Estimates for ideal, clean interfaces

At the estimated r2SCAN+rVV10 level, CoAl(110) on Si3N4(10−10) (β-silicon nitride structure) (remark: this method failed its lab check) shows a work of separation of 2.1 J/m².
At the estimated r2SCAN+rVV10 level, a CoSn(0001)/NbRh3(100) junction shows a work of separation of 4.8 J/m².
At the estimated r2SCAN+rVV10 level, Fd-3m HfW2(100) on R-3c LaCuO3(01-12) shows a work of separation of 8.2 J/m².
According to estimated r2SCAN+rVV10, a La2BiO2(103)/PtSn(10-10) junction has a work of separation of 1 J/m².
According to estimated r2SCAN+rVV10, N-ended Ta2N(−12−11) covered by CuPd(110) (remark: this method has passed no lab check, and failed one on pairs that react) has a work of separation of 3.4 J/m².
According to estimated r2SCAN+rVV10, a SrTl(110)/CaTi2O4(001) junction has a work of separation of 1.2 J/m².
At the estimated r2SCAN+rVV10 level, a TiGe2(001)/CoSi(100) junction shows a work of separation of 2.8 J/m².
According to estimated r2SCAN+rVV10, a tetragonal PbTiO3(100)/Cs2TeCl6(110) junction has a work of separation of 0.3 J/m².
At the estimated r2SCAN+rVV10 level, a t-HfO2(001)/KF(100) junction shows a work of separation of 0.8 J/m².
At the estimated r2SCAN+rVV10 level, an Ag(111)/RuTe2(111) junction (remark: this method failed a lab check: work of separation) shows a work of separation of 1.4 J/m².
According to estimated r2SCAN+rVV10, Pm-3m MgAu(100) on I-42d CuInSe2(110) (remark: this method failed a lab check: work of separation) has a work of separation of 1.3 J/m².
According to estimated r2SCAN+rVV10, Pt(111) on N-ended Ti3AlN(111) (antiperovskite structure) (remark: this method has passed no lab check, and failed one on pairs that react) has a work of separation of 4.1 J/m².
According to estimated r2SCAN+rVV10, a CuSe2(010)/Nb3Te(100) junction has a work of separation of 3.1 J/m².
According to estimated r2SCAN+rVV10, a SrNbO3(100)/SrTiO3(110) junction (remark: this method failed a lab check: work of separation) has a work of separation of 3.1 J/m².
According to estimated r2SCAN+rVV10, a β-Co(111)/ZrSiS(001) junction has a work of separation of 1.8 J/m².
According to estimated r2SCAN+rVV10, a Pd(110)/Ca4P2O(101) junction (remark: this method failed a lab check: work of separation) has a work of separation of 2.7 J/m².
According to estimated r2SCAN+rVV10, a Mo2B(001)/SmSF(001) junction (remark: this method failed a lab check: work of separation) has a work of separation of 2.6 J/m².
According to estimated r2SCAN+rVV10, a TaAs(101)/Hf2Ge(101) junction has a work of separation of 2.9 J/m².
At the estimated r2SCAN+rVV10 level, a SrO(100)/BaO2(110) junction shows a work of separation of 0.6 J/m².
At the estimated r2SCAN+rVV10 level, a CdZnTe2(112) [zincblende (110)]/InAs(100) junction shows a work of separation of 0.7 J/m².
At the estimated r2SCAN+rVV10 level, a monoclinic Al2O3(100)/Cu3TaSe4(100) junction shows a work of separation of 0.5 J/m².
At the estimated r2SCAN+rVV10 level, a Co2FeAl(100)/ScAuSn(100) junction (remark: this method failed a lab check: work of separation) shows a work of separation of 3.2 J/m².
At the estimated r2SCAN+rVV10 level, a Ni3P(110)/CrSb(10-10) junction shows a work of separation of 1.8 J/m².
At the estimated r2SCAN+rVV10 level, a Mn2Au(103)/Sn(101) junction shows a work of separation of 1.9 J/m².
According to estimated r2SCAN+rVV10, a Cu(110)/Ge(110) junction (remark: this method failed a lab check: work of separation) has a work of separation of 2.4 J/m².
At the estimated r2SCAN+rVV10 level, Fm-3m Pd(100) on Fm-3m ThN(100) shows a work of separation of 3.8 J/m².
According to estimated r2SCAN+rVV10, a Mo2B(001)/InGaP2(001) [zincblende (100)] junction (remark: this method failed a lab check: work of separation) has a work of separation of 3.6 J/m².
According to estimated r2SCAN+rVV10, an Al(110)/SrHg(111) junction has a work of separation of 1.4 J/m².
According to estimated r2SCAN+rVV10, P213 CoSi(111) on I-42d MgGeAs2(100) (remark: this method failed a lab check: work of separation) has a work of separation of 2.5 J/m².
According to estimated r2SCAN+rVV10, a LaMg(110)/Nb(111) junction has a work of separation of 2.6 J/m².
According to estimated r2SCAN+rVV10, TiSi(001) covered by V(110) (remark: this method has passed no lab check, and failed one on pairs that react) has a work of separation of 4.2 J/m².
According to estimated r2SCAN+rVV10, Pm-3m YAg(111) on R-3m RbLaSe2(0001) (remark: this method failed a lab check: work of separation) has a work of separation of 0.3 J/m².